Estimated by a model fitted to DFT

Within surrogate r2SCAN+rVV10, P63/mmc Ti3Al(0001) on P21/c MoO2(100) is found to have a work of separation of 3.88 J/m².
Within surrogate r2SCAN+rVV10, TbZn(100) on Gd2Sn2O7(110) (remark: this method failed a lab check: work of separation) is found to have a work of separation of 2.51 J/m².
PdCoO2(01-12) on CaF2(111) was studied in surrogate r2SCAN+rVV10 (remark: this method failed a lab check: work of separation), where its work of separation equals 0.66 J/m².
the CoAl(110)/Zr-terminated CaZrO3(010) interface was studied in surrogate r2SCAN+rVV10 (remark: this method failed a lab check: a work of adhesion's change between two substrates), where its work of separation equals 1.44 J/m².